These calculated values have been blurred a little, so none is exact

monoclinic HfO2 (P21/c), vacancy of Hf next to interstitial Li
functional: approximate hybrid DFT (HSE06)
remark: the host may rearrange around v_Hf–Li_i(+2); a lower state of v_Hf–Li_i(+2) may be missing; v_Hf(+1) can rearrange into a lower defect; the host may rearrange around v_Hf(+1); a lower state of v_Hf(+1) may be missing
E_b for V_Hf¹⁺ + Liᵢ¹⁺ -> (V_Hf–Liᵢ)²⁺ (> 0 is attractive): 2.1 eV

wurtzite GaN, F–P defect pair (Fᵢ–P_N)
functional: approximate hybrid DFT (HSE06)
remark: F_i can rearrange into a lower defect
E_b for neutral pair from neutral constituents (> 0 is attractive): 1.06 eV